Estimates, from a fitted model

For each compound: ML-estimated highest optical phonon frequency [cm⁻¹]; ML-estimated Debye temperature [K]; ML-estimated linear thermal expansion coefficient [×10⁻⁶ K⁻¹]; ML-estimated thermal conductivity [W/(m K)]; ML-estimated polycrystalline bulk modulus [GPa]
RhTa2: 250, 270, 7.5, 14.9, 235
Fe0.95Ni0.05Si2: 500, 720, 8.7, 12.8, 169
Ba0.02Sr2.98P2O8: 1100, 460, 14.4, 2.27, 90
Al3SnB: 630, 400, 12.0, 40.7, 84
Na0.75Pt0.25GaF4: 640, 340, 19.1, 1.95, 58
Bi2LaPd: 140, 170, 15.7, 8.9, 72
Dy2CoMnO6: 630, 420, 10.1, 2.51, 183
In2FeTe4: 200, 170, 9.3, 1.67, 29.3
BaRu2O6: 650, 310, 9.0, 5.7, 87
Li6Zn4W6O25: 900, 360, 14.4, 2.18, 94
AsVO4: 950, 440, 12.9, 3.31, 59
NaN3C6: 2500, 310, 29.3, 5.0, 19.6
Mn0.5Fe0.5CO3 (space group R-3c, rhombohedral): 1400, 500, 11.6, 3.80, 109
Ti6Cl4O2: 520, 370, 14.7, 3.12, 72
Sr2Fe0.81Ge0.19WO6: 830, 380, 9.4, 2.11, 145
Sr11C2N10: 1700, 270, 14.9, 2.13, 58
YCrOSe2: 490, 300, 10.9, 2.23, 93
Hf0.45Zr0.55SiO4: 1000, 650, 3.4, 9.9, 234
CoCl3: 380, 230, 24.2, 1.89, 23.1
GeO: 570, 380, 15.5, 6.4, 39.6
B2Co4O9 (space group Pbam, orthorhombic): 1200, 600, 9.2, 7.8, 181
PbSiSe4: 500, 160, 14.5, 0.76, 29.0
PrCNSe2: 1800, 210, 16.2, 1.77, 38.6
Ti(WO4)2: 1000, 340, -8.1, 3.70, 79
TiFeBi0.85Nd0.15PbO6: 710, 330, 8.1, 1.63, 98
TiCrMoO7: 970, 390, 3.1, 2.55, 60
ZnSiBr6: 450, 130, 29.2, 0.86, 10.7
EuCuP2: 320, 300, 13.7, 6.5, 70
Li3YbSb2I9Cl3: 300, 130, 29.0, 0.442, 15.2
K2NaSc0.96Cr0.04F6: 530, 410, 23.3, 2.29, 44.3